These calculated values have been blurred a little, so none is exact

Within approximate HSE06, one N atom in place of a host C atom adjacent to one P atom in place of a host C atom in 4H-SiC [P63mc] is found to have a pair binding energy (N_C(+1) + P_C(+1) + e⁻ → N_C–P_C(+1)) of 0.02 eV. The H_i defect next to a single Al atom replacing Zn in wurtzite ZnO was studied in approximate HSE06, where its binding energy evaluated at the conduction band's bottom equals -0.52 eV. The O-on-S substitution adjacent to the C-on-S substitution in molybdenite (MoS2) [P63/mmc] was studied in approximate HSE06 (remark: C_S–O_S(-1) has its parts in two layers), where its binding energy (positive if they attract) (Fermi level at the conduction band's bottom) equals -0.1 eV. Within approximate HSE06, a complex of the Ga monovacancy and S on the O sublattice at nearest-neighbour separation in beta-Ga2O3 (remark: S_O–v_Ga can rearrange into a lower defect; v_Ga can rearrange into a lower defect) is found to have an energy gain upon S_O(0) + v_Ga(-3) → S_O–v_Ga(-3) of 0.43 eV. A nearest-neighbor pair of Si at a Ga site and substitutional Li on the Zn sublattice in crystalline InGaZnO4, with Ga and Zn ordered in rows was studied in approximate HSE06, where its binding energy (positive if they attract) (between neutral defects) equals 2.86 eV. Al on Hf's site next to Si on Hf's site in HfO2 [Pca21] was studied in approximate HSE06, where its binding energy (attraction positive) for Al_Hf(0) + Si_Hf(0) → Al_Hf–Si_Hf(0) equals 0.41 eV. A nearest-neighbor pair of Zn substituting for Al and substitutional C on the O sublattice in alpha-Al2O3 [R-3c] was studied in approximate HSE06, where its binding energy with the Fermi level at mid-gap equals 0.15 eV. Within approximate HSE06, Mg on C's site next to interstitial C in diamond (C) is found to have a reaction energy gain for Mg_C(-1) + C_i(0) → Mg_C–C_i(-1) of 4.11 eV. Within approximate HSE06, interstitial H beside N substituting for O in hexagonal GeO2 is found to have a charge-conserving binding energy for N_O(0) + H_i(+1) → N_O–H_i(+1) of 0.97 eV. Hf occupying one Y site in the first coordination shell of the O interstitial in C-type Y2O3 was studied in approximate HSE06, where its binding energy of the pair in charge state +2 equals 0.17 eV. Within approximate HSE06, the first-neighbour pair formed by S on the As sublattice and a single Ga vacancy in CuAu-type InGaAs2 (an ordered alloy) (remark: v_Ga can rearrange into a lower defect) is found to have a charge-conserving binding energy for S_As(+1) + v_Ga(-2) → S_As–v_Ga(-1) of 0.93 eV. A complex of substitutional O on the N sublattice and a S_N substitution in alpha-GaN was studied in approximate HSE06, where its binding energy of the pair in charge state +2 equals -0.77 eV.